To the reader: each result here is what a machine-learned model estimates the named functional would give, not a calculation or measurement. Some random noise has been added.

Within the ML-r2SCAN approximation, the minimum segregation energy (interface minus semiconductor interior, at the most favourable site) for WB on Si(001) with a single Ge atom replacing Si at the interface (remark: an idealized interface) takes the value 0.2 eV.
Going by ML-HSE06, the complex binding energy (sum of the two neutral formation energies minus that of the neutral pair) for one Ta atom in an interstitial position next to Ti at an interstitial site in bixbyite Y2O3 should be 1.09 eV.
The ML-HSE06 data give the neutral-pair binding energy (positive when the pair is more stable than its separate neutral parts) for a single P atom replacing Ge as a nearest neighbour of Ni on the Ge sublattice in SiGe, ordered as zinc blende (the real alloy is random) as about 1.31 eV.
What does ML-HSE06 give for the interstitial trapping energy (energy before capture minus energy after, neutral charge states throughout) of the complex formed when one Zr atom in an interstitial position joins the C3V complex in germanium? 6.0 eV.
Note that the ML-HSE06 pair binding energy for the F-on-C substitution and interstitial vanadium side by side in SiC (P63mc) (remark: all defects neutral) is 3.0 eV.
This section concerns HfO2(111) (baddeleyite structure) covered first with S at an areal density of 3.1 nm^-2 and then with Au(001) (remark: this method failed a lab check: a work of adhesion's change between two substrates), whose work of separation (relaxed separated slabs minus the joined interface, per unit area, with the impurity on its preferred side) in ML-r2SCAN+rVV10 is 0.6 J/m2.
Entry for AgMg(110) on Mg-ended aluminium diboride-type MgB2(0001) with Si at a dose of 1.0e15 cm^-2 trapped beneath the film (remark: this method has passed no lab check, and failed one on pairs that react): ML-r2SCAN+rVV10 relaxed work of adhesion = 1.8 J/m².
The ML-r2SCAN functional places the segregation energy (best interface site versus semiconductor bulk, negative values favour pile-up) for interstitial Ag at the buried interface of Yb3Ge5-covered SiGe(001) (remark: an idealized interface) at -2.1 eV.
Question: For the Ni(111)-on-N-ended Ta2N(11-21) (ε-Fe2N structure) interface carrying Ti at 1/4 monolayer coverage (remark: not checked against measurements), what is the relaxed film-substrate work of separation in ML-r2SCAN? Answer: 2.7 J/m².
Next is a pair of adjacent defects in β-Ga2O3 comprising a single Cr interstitial and the W_Ga substitutional defect, where ML-HSE06 puts the binding energy (separated minus paired, all defects neutral) at 0.1 eV.
ML-r2SCAN+rVV10 relaxed separation work for an overlayer of NiAl(110) on Mo2C(111) (ζ-Fe2N structure) with 0.33 ML of Zr at the buried interface (remark: this method has passed no lab check, and failed one on pairs that react): 3.14 J/m2.
What does ML-r2SCAN give for the interfacial dopant segregation energy of the Bi-on-Si substitution in the interfacial region of YIn3 (relaxed from COD 1539399)/Si(110) (remark: an idealized interface)? -2.0 eV.
With ML-r2SCAN, the segregation energy per atom (most stable interface position minus a position inside the semiconductor) for interstitial Zn at the junction of Au and Ge(001) (remark: an idealized interface) is about -2.5 eV.
For Zr2Cu (relaxed from COD 1524981) on Si(111) with interstitial Li at the interface (remark: an idealized interface), the ML-r2SCAN bulk-to-interface segregation energy is -0.6 eV.
Question: For Cu(001) on C-ended WC(0001) (tungsten carbide structure) with F impurities at 6.8e14 cm⁻² between them (remark: not checked against measurements), what is the relaxed separation work (lower of the values for leaving the impurity on the film or on the substrate) in ML-r2SCAN? Answer: about 1.29 J/m2.
The pair binding energy (neutral charge states, negative if unbound) obtained with ML-HSE06 for the nearest-neighbour pair of a single vanadium interstitial and a single C atom replacing Ti in SrTiO3 (I4/mcm) is 3.4 eV.
